Surrogate-model predictions

Fe(110) deposited on rock salt-structured KBr(001) | ML-r2SCAN+rVV10 (remark: this method failed a lab check) | work of separation 0.5 J/m²
Cu(001) deposited on wurtzite-structured BeO(11−20) | ML-r2SCAN+rVV10 (remark: this method failed a lab check) | work of separation 0.7 J/m²
K(110) deposited on rock salt-structured LiCl(001) | ML-r2SCAN+rVV10 (remark: this method failed a lab check) | work of separation 0.2 J/m²
Nb(110) deposited on orthorhombic perovskite-structured SrSnO3(001) | ML-r2SCAN+rVV10 (remark: this method failed a lab check) | work of separation 3.6 J/m²
Re(0001) deposited on orthorhombic perovskite-structured CaZrO3(001) | ML-r2SCAN+rVV10 (remark: this method failed a lab check) | work of separation 1.7 J/m²
Ba(110) deposited on MnP-structured NiGe(111) | ML-r2SCAN+rVV10 (remark: this method failed a lab check) | work of separation 2.0 J/m²
TiAl(101) on Si-ended CoSi(111) (FeSi structure) | ML-r2SCAN+rVV10 (remark: this method failed a lab check) | work of separation 3.8 J/m²
Ir(001) on B-ended NbB2(0001) (aluminium diboride structure) | ML-r2SCAN+rVV10 (remark: this method failed a lab check) | work of separation 5.2 J/m²
Rh(001) deposited on rock salt-structured VC(110) | ML-r2SCAN+rVV10 (remark: this method failed a lab check) | work of separation 5.3 J/m²
Cu(111) deposited on aluminium diboride-structured MgB2(10−11) | ML-r2SCAN+rVV10 (remark: this method failed a lab check) | work of separation 2.8 J/m²
Fe(110) on YOF(0001) (rhombohedral oxyfluoride structure) | ML-r2SCAN+rVV10 (remark: this method failed a lab check) | work of separation 0.6 J/m²
Pd(001) deposited on Co2Si-structured Ni2Si(100) | ML-r2SCAN+rVV10 (remark: this method failed a lab check) | work of separation 3.8 J/m²